Machine-learning estimates, not calculations

monoclinic HfO2, extra, interstitial C atom paired with a Cu interstitial; ML-HSE06; binding energy, neutral complex from neutral partners: 2.48 eV
rutile TiO2 [P42/mnm], Ti on O's site next to a vacancy of Ti; ML-HSE06; binding energy (positive if they attract) (Ti_O(+6) + v_Ti(-2) → Ti_O–v_Ti(+4)): 4.11 eV
α-Al2O3 [R-3c], Ca on Al's site next to Mo on Al's site; ML-HSE06 (remark: shallow levels aren't counted); position of the +2/+1 level above the VBM: 2.1 eV
hexagonal La2O3, Nb replacing a La atom next to an O_i interstitial; ML-HSE06; binding energy (positive if they attract) (Nb_La(+2) + O_i(-2) → Nb_La–O_i(0)): 1.28 eV
silicon, F_Si substitution next to Ge replacing a Si atom; estimated HSE06 (remark: shallow levels aren't counted); +2/+1 transition level relative to the CBM (downward): 0.89 eV
CdTe, Co_int^+1, zinc-blende; ML-r2SCAN; hopping barrier for long-range diffusion: 0.56 eV
wurtzite GaN, 1NN complex of Ag at a site normally held by Ga with the C-on-Ga substitution; ML-HSE06; binding energy for all-neutral constituents: 3.73 eV
wurtzite ZnO, Be substituting for Zn next to one Na atom in place of a host Zn atom; surrogate HSE06; complex binding energy with E_F at the conduction band's bottom: 0.18 eV
4H-SiC, Mo on C's site next to Mo on Si's site; ML-predicted HSE06; binding energy (Fermi level at the valence band's top): -0.77 eV
cubic In2O3, Ni at an interstitial site as a nearest neighbour of Zr occupying one In site; ML-estimated HSE06; Fermi-level-dependent binding energy at the conduction band's bottom: 0.05 eV
zinc-blende InP [F-43m], substitutional As on the In sublattice paired with O at a P site; estimated HSE06; binding energy (positive if they attract) (As_In(0) + O_P(0) + e⁻ → As_In–O_P(-1)): 1.22 eV
zinc-blende GaP [F-43m], nearest-neighbour pair of Mg on the Ga sublattice and Re substituting for Ga; estimated HSE06; binding energy of the complex formed via Mg_Ga(-1) + Re_Ga(0) → Mg_Ga–Re_Ga(-1): 0.12 eV